Learned estimates of DFT results (not first-principles results).

| compound | symmetry | method | result |
|---|---|---|---|
| CaCr2O8V2 | P-1 | ML-HSE06 | high-frequency dielectric constant 4.7 |
| LiCdScF6 | P-31c | ML-HSE06 | high-frequency dielectric constant 2.2 |
| IrS3Sb | Pnma | ML-r²SCAN+U and HSE06 | high-frequency dielectric constant 12 |
| Ge12S5Sr8Te15 | Cc | ML-HSE06 | high-frequency dielectric constant 11 |
| CsNaTiSe3 (cesium sodium titanium selenide) | P1 | ML-r²SCAN and r²SCAN+rVV10 | high-frequency dielectric constant 5.1 |
| AsMg6NaO18Te3 | I-4m2 | ML-HSE06 | high-frequency dielectric constant 3.1 |
| CaLa2MnO6 (calcium lanthanum manganese oxide) | P21/c | ML-r²SCAN+U and HSE06 | high-frequency dielectric constant 4.7 |
| Al9As3Ir2O24 | P1 | ML-r²SCAN and HSE06 | high-frequency dielectric constant 3.7 |
| BaCaO7S2 | Ama2 | ML-HSE06 | high-frequency dielectric constant 2.6 |
| Ca2SnO4 | Pbam | ML-r2SCAN | high-frequency dielectric constant 3.6 |
| MgNNdO10W3 | Pc | ML-HSE06 | high-frequency dielectric constant 4.5 |
| Be5CdF24K9Na3 | R3 | ML-r²SCAN and r²SCAN+rVV10 | high-frequency dielectric constant 1.9 |
| Al2GeMgP4 | R-3 | ML-r2SCAN | optical dielectric constant calculated with r2SCAN 7.9 |
| GaGeMgO6Sc | P-1 | ML-HSE06, on the structure from r²SCAN | ε_∞ (HSE06) 3.4 |
| manganese aluminum oxide | Fd-3m | ML-PBEsol+U | high-frequency dielectric constant 3.5 |
| Bi2MnGaO6 (bismuth manganese gallium oxide) | Amm2 | ML-HSE06, on the structure from r²SCAN+U | high-frequency dielectric constant 5.4 |
| BaCaFSb | C2/c | ML-r2SCAN | high-frequency dielectric constant 6.3 |
| Zn3GaN3 (zinc gallium nitride) | Cmc21 | ML-r2SCAN | high-frequency dielectric constant 7.4 |
| Ge2S6Te | P1 | ML-r2SCAN | high-frequency dielectric constant 6.4 |
| GaNOZn | Pca21 | ML-r²SCAN+U and HSE06 | high-frequency dielectric constant 4.5 |
| RaAgPO4 | Cmcm | ML-r2SCAN | high-frequency dielectric constant 3.3 |
| CsSnCl3 | P21/c | ML-HSE06 | high-frequency dielectric constant 3.2 |
| Mo4O32ReS7 | P1 | ML-r2SCAN | optical dielectric constant calculated with r2SCAN 3.7 |
| C6Co9CuO20 | Cmcm | ML-HSE06 | high-frequency dielectric constant 3.4 |